Surrogate-model predictions

Calculations on hexagonal MoTe2(0001) on a tetragonal AuI(001) substrate with ML-estimated r²SCAN+rVV10 yield a work of separation of 0.23 J m⁻². Calculations on Cmcm YSi(001) on Im-3m Fe(100) with ML-estimated r²SCAN+rVV10 yield a work of separation of 3.1 J m⁻². With ML-estimated r²SCAN+rVV10, we obtain for cubic Mo(110) on a rhombohedral SbI3(0001) substrate (remark: this method failed a lab check: work of separation) a work of separation of 1.72 J m⁻². Calculations on tetragonal Zr9S2(001) on a TiSi2(010) (Cmcm) substrate with ML-estimated r²SCAN+rVV10 yield a work of separation of 4.09 J m⁻².